These calculated values have been blurred a little, so none is exact.

In approximate r²SCAN+rVV10 with HSE06 band edges, the ΔEv (CaMg2As2 relative to Ga2AsP) associated with the trigonal CaMg2As2(0001)/tetragonal Ga2AsP(100) [zincblende (110)] heterojunction is about -0.58 eV.
Within the approximate r²SCAN+rVV10 with HSE06 band edges approximation, the ΔEv (AgInO2 relative to MgO) for the rhombohedral AgInO2(01-12)/cubic MgO(100) heterojunction takes the value 0.70 eV.
The value we adopt for the approximate r²SCAN+rVV10 with HSE06 band edges ΔEv (Si2N2O relative to Ca3PN) of the orthorhombic Si2N2O(110)/cubic Ca3PN(110) heterojunction is about -2.87 eV.
System: the monoclinic Ta2O5(100)/hexagonal Na3Sb(10-10) heterojunction; functional: approximate r²SCAN+rVV10 with HSE06 band edges; ΔEv (Ta2O5 relative to Na3Sb): -4.44 eV.
Approximate r²SCAN+rVV10 with HSE06 band edges puts the ΔEv (Al5C3N relative to Cu2O) for the hexagonal Al5C3N(0001)/cubic Cu2O(111) heterojunction at about -0.53 eV.
